Compound & Symmetry & Functional & Result \\
\hline
SrCuMnTe3 & Cmm2 & ML-r2SCAN+rVV10 & plasma frequency 1.98 eV \\
AgCr3S8 & R-3 & ML-r2SCAN meta-GGA & plasma frequency 1.64 eV \\
AgBiPd & P6$_{3}$/mmc & ML-r2SCAN+rVV10 & plasma frequency 5.95 eV \\
InSr$_{5}$Zn$_{2}$ & Pbam & ML-r2SCAN meta-GGA & plasma frequency 1.91 eV \\
Hf$_{15}$Ir$_{5}$Sc$_{6}$Y$_{4}$ & Cmcm & ML-r2SCAN meta-GGA & plasma frequency 1.79 eV \\
AcCa$_{6}$Cu$_{7}$Mg$_{14}$ & Pna2$_{1}$ & ML-r2SCAN meta-GGA & plasma frequency 3.22 eV \\
Cr$_{2}$GaNi$_{4}$ & C2/m & ML-r2SCAN meta-GGA & plasma frequency 2.12 eV \\
Ge$_{2}$HfRu$_{4}$Ta & I4/mmm & ML-r2SCAN+rVV10 & plasma frequency 3.38 eV \\
AlBa$_{2}$Ge$_{4}$Pt$_{3}$ & P4/mmm & ML-r2SCAN meta-GGA & plasma frequency 4.37 eV \\
Fe$_{3}$Hf$_{2}$V & R$\bar{3}$m & ML-r2SCAN meta-GGA & plasma frequency 3.68 eV \\
Pd$_{3}$Ru$_{3}$V$_{2}$ & Pmmm & ML-r2SCAN meta-GGA & plasma frequency 4.76 eV \\
Cu6ZnIn3 & P21/m & ML-r2SCAN meta-GGA & plasma frequency 7.00 eV \\
MgNSc$_{2}$Yb & P4/mmm & ML-r2SCAN meta-GGA & plasma frequency 1.99 eV \\
Sr2CaAu & Cmcm & ML-r2SCAN meta-GGA & plasma frequency 2.83 eV \\
HfRu$_{48}$W$_{15}$ & Fmm2 & ML-r2SCAN meta-GGA & plasma frequency 4.09 eV \\
LiAlSi & P-62m & ML-r2SCAN meta-GGA & plasma frequency 1.57 eV \\
O$_{6}$ScSr$_{2}$Zr & C2/m & ML-r2SCAN meta-GGA & plasma frequency 1.62 eV \\
AgBa$_{4}$Ni & C2/c & ML-r2SCAN+rVV10 & plasma frequency 1.84 eV \\
Fe8Ga & I4/mmm & ML-r2SCAN meta-GGA & plasma frequency 5.27 eV \\
MoNb$_{14}$W & P4/nmm & ML-r2SCAN meta-GGA & plasma frequency 7.23 eV \\
GdNRu$_{4}$ & F$\bar{4}$3m & ML-r2SCAN, from the Fermi surface & ⟨ω$_{p}$⟩ 4.13 eV \\
Bi$_{9}$Ca$_{6}$Si$_{3}$Zr$_{5}$ & Fdd2 & ML-r2SCAN meta-GGA & plasma frequency 1.71 eV \\
As$_{8}$NbS$_{8}$V$_{3}$Zr$_{4}$ & Imm2 & ML-r2SCAN meta-GGA & plasma frequency 1.77 eV \\
Al$_{3}$N$_{2}$Ni$_{9}$Ti$_{2}$ & P4/mmm & ML-r2SCAN meta-GGA & plasma frequency 2.75 eV \\
Fe$_{2}$Hf$_{9}$In & P4/mmm & ML-r2SCAN meta-GGA & plasma frequency 2.65 eV \\
La$_{2}$NiSr & R$\bar{3}$m & ML-r2SCAN meta-GGA & plasma frequency 2.57 eV \\
TaIrRuPd & Pmmm & ML-r2SCAN meta-GGA & plasma frequency 5.40 eV \\
Rh$_{6}$Sb$_{4}$Sc & P$\bar{6}$m2 & ML-r2SCAN meta-GGA & plasma frequency 2.63 eV \\
Rh3Te8 & Pm & ML-r2SCAN meta-GGA & plasma frequency 2.34 eV \\
Ca$_{2}$Cu$_{2}$P & C2/c & ML-r2SCAN meta-GGA & plasma frequency 2.34 eV \\
orthorhombic La11NdGa10Ge3Pd9 & Cmcm, #63 & ML-r2SCAN, from the Fermi surface & ⟨ω$_{p}$⟩ 1.96 eV \\
Hf$_{3}$MnSn$_{2}$Zr$_{3}$ & P$\bar{6}$2m & ML-r2SCAN meta-GGA & plasma frequency 2.61 eV \\